amorphous In–Te–S (15 at.% In, 29 at.% Te and 56 at.% S)
functional: ML-r2SCAN meta-GGA
remark: a learned potential made the glass
DC dielectric constant: 20.5

SrAg8Al4(310) (I4/mmm)
functional: ML-r2SCAN meta-GGA
surface formation energy: 1.02 J/m^2

amorphous As–Sb–Te–Se (6 at.% As, 27 at.% Sb, 35 at.% Te and 32 at.% Se)
functional: ML-r²SCAN+rVV10
remark: a learned potential made the glass
dens.: 5.47 g/cm3

Nd6IrPd (C2/m)
functional: ML-r2SCAN meta-GGA
remark: 4f levels left out
estimated band gap E_g: 0.00 eV

GdNi12B6 (R-3m)
functional: ML-r2SCAN meta-GGA
formation energy from the elements: -0.37 eV per atom

amorphous Te63Y21Ta16 oxynitride with 25% N
functional: ML-HSE06 hybrid DFT
remark: a learned potential made the glass
estimated E_g including tail states: 3.01 eV

LiFeAlH6 (P63)
functional: ML-r2SCAN meta-GGA
remark: without LO-TO splitting
highest phonon wavenumber at q = 0 (without LO–TO splitting): 2016 cm^-1

cubic Cu3TaS4(110)/cubic BaF2(110) heterostructure
functional: ML-r²SCAN+rVV10 with HSE06 band edges
valence band lineup (Cu3TaS4 measured from BaF2): 4.07 eV

Y3GaS6(110) (Cmc2_1), from the bulk band edges
functional: ML-r2SCAN meta-GGA
IP: 6.11 eV

MnFeNi5Ir2 (C2/m), Vac_Ni migration, path: the easiest
functional: ML-r²SCAN on a learned potential's paths
E_mig: 1.30 eV

crystalline Zr3WC4 on amorphous ZrO2 with 2 O/nm² between them
functional: ML-r2SCAN meta-GGA
remark: a learned potential made the glass; this method failed a lab check
effective gate work function φ_m,eff: 3.96 eV

amorphous Si55B33Al12 oxynitride with 35% N
functional: ML-r²SCAN+rVV10
remark: a learned potential made the glass
Young modulus: 104 GPa